Surrogate-model predictions for real and hypothetical materials:

amorphous SiO₂/HfO₂ interface modified by an oxide layer of 75 at.% Li and 25 at.% Ce on a cation basis; ML-r²SCAN (remark: a learned potential made the glass; this method failed a lab check; the HfO2 is largely crystalline); threshold shift -0.840 V